Machine-learning estimates, not calculations

crystal & theory & remark & result \\
\hline
Pnma CoB(110)/Pca2_1 PtGeSe(010) junction & ML-r²SCAN+rVV10 & this method failed a lab check: work of separation & interface separation energy 2 J/m^2 \\
Fm-3m LaH2(110) on R-3m KErTe2(10-14) & ML-r²SCAN+rVV10 & this method failed a lab check: work of separation & interface separation energy 0.9 J/m^2 \\
Fd-3m LiGa(100)/P4_2/mnm GeO2(100) junction & ML-r²SCAN+rVV10 & this method failed a lab check: work of separation & interface separation energy 1.2 J/m^2 \\
P4/mmm FeNi(100) on Pnma LaAsTe(001) & ML-r²SCAN+rVV10 & this method failed a lab check: work of separation & interface separation energy 1.7 J/m^2 \\
I4/mmm PbF4(001)/P-3m1 SnS2(0001) junction & ML-r²SCAN+rVV10 & - & interface separation energy 0.2 J/m^2 \\
P6/mmm ScB2(0001)/P6/mmm NbB2(0001) junction & ML-r²SCAN+rVV10 & - & interface separation energy 8.5 J/m^2 \\
I-42d AgGaTe2(110)/R-3m Al4C3(0001) junction & ML-r²SCAN+rVV10 & - & interface separation energy 0.3 J/m^2 \\
interface between Ce(001) and CaMoO4(001) & ML-r²SCAN+rVV10 & this method failed a lab check: a work of adhesion's change between two substrates & work of interfacial separation per unit area 2.2 J/m^2 \\